{"compound": "DyK4Nd3Ru4Se16", "space_group": "P2_1", "method": "ML-r2SCAN+rVV10", "remark": "without LO-TO splitting", "top optical phonon [cm-1]": 278}
{"compound": "Pd", "space_group": "Fm-3m", "system": "dilute Ge solute", "method": "ML-r2SCAN", "heat of solution from its element [eV]": -1.45}
{"compound": "Pbca PdSe2(001) on R-3 ZnPdF6(0001)", "method": "ML-r2SCAN+rVV10 with HSE06 band edges", "valence offset (film less substrate) [eV]": 3.06}
{"compound": "amorphous Ni49Ti23La17Si11 oxide", "method": "ML-r2SCAN with HSE06's shift", "remark": "a learned potential made the glass; this method failed a lab check", "estimated Tauc gap [eV]": 4.25}
{"compound": "SnGeSe4", "space_group": "P-421m", "method": "ML-r2SCAN and r2SCAN+rVV10", "static permittivity": 11.8}
{"compound": "Ag2BiFO2", "space_group": "Cmcm", "method": "ML-r2SCAN", "hole mass [m_e]": 2.04}
{"compound": "FeIn4N5 (010)", "space_group": "Cmc2_1", "method": "ML-r2SCAN", "surface energy [J/m2]": 1.45}
{"compound": "AsLi2Rb", "space_group": "Pmmn", "method": "ML-r2SCAN+rVV10", "mean electron mass [m_e]": 0.226}
{"compound": "AgLaSSe2Sr", "space_group": "Cmcm", "system": "Ti incorporated on the Ag sublattice (TiAg), in the growth that favours it most", "method": "ML-r2SCAN+rVV10 with HSE06 band edges", "remark": "further charges may be stable", "formation energy with Fermi level in mid gap [eV]": 2.01}
{"compound": "ClCrLa7O18Rb", "space_group": "P-1", "method": "ML-r2SCAN", "hole mass [m_e]": 9.4}
{"compound": "AgCaS3Y", "space_group": "P2_1/m", "method": "ML-r2SCAN", "remark": "without LO-TO splitting", "top optical phonon [cm-1]": 299}
{"compound": "PdIn on Si(111), with segregated Li", "method": "ML-r2SCAN with HSE06 band edges", "remark": "this method failed a lab check", "electron barrier [eV]": 0.63}
{"compound": "HgCdTe2 (001) [P-4m2] [zincblende (100)]/BeF2 (10-11) [P3_121] interface", "method": "ML-r2SCAN+rVV10", "remark": "this method failed a lab check", "work of separation [J/m²]": 0.27}
{"compound": "a-SiO2/(Sn,V)O_x/a-HfO2 (Sn:V = 75:25 in the interlayer)", "method": "ML-r2SCAN", "remark": "a learned potential made the glass; this method failed a lab check; the HfO2 is largely crystalline", "threshold shift [V]": -0.080}
{"compound": "Ge13Sc16", "space_group": "P6_3/mcm", "method": "ML-r2SCAN", "mean linear thermal expansion at 300 K [ppm/K]": 12.0}
{"compound": "Sb(0001) on HfGeO4(112) (scheelite structure)", "method": "ML-r2SCAN+rVV10", "remark": "this method failed a lab check", "work of separation [J/m²]": 0.66}